## Sr12MoW3O24 in P21/c, #14
ML-DFT-r2SCAN results
predicted band gap volume deformation potential: -0.35 eV

## Ge7Te10 in R32, #155
ML-r2SCAN+rVV10 results
predicted band gap volume deformation potential: 3.16 eV

## Ag2CuSnO4 in P2/m, #10
ML-r2SCAN+U results
predicted band gap volume deformation potential: -1.07 eV

## NaCdAsO4 in Pna21, #33
ML-DFT-r2SCAN results
predicted band gap volume deformation potential: -2.28 eV

## Ba2CaV2O8 in R-3m, #166
ML-DFT-r2SCAN results
predicted band gap volume deformation potential: -1.17 eV

## MgN in C2/m, #12
ML-r2SCAN+rVV10 results
predicted band gap volume deformation potential: -0.70 eV

## BaSrLu4O8 in P63/mcm, #193
ML-DFT-r2SCAN results
predicted band gap volume deformation potential: 0.56 eV

## C4H18SrF2O8 in C2/c, #15
ML-r2SCAN+rVV10 results
predicted band gap volume deformation potential: -3.19 eV